These calculated values have been blurred a little, so none is exact

monoclinic ZrO2, La on Zr's site next to N on O's site; approximate HSE06; ε(+1/0) − E_V: 2.04 eV
monoclinic HfO2 [P21/c], Al in place of one Hf atom paired with a Sr_Hf substitution; approximate HSE06; Fermi-level-dependent binding energy at the conduction band's bottom: 0.05 eV